| Formula | Symmetry | Theory | Enthalpy of formation [eV atom⁻¹] |
|---|---|---|---|
| AlGeN3Sr | Pmc2_1, no. 26 | ML-HSE06 hybrid DFT | -0.87 |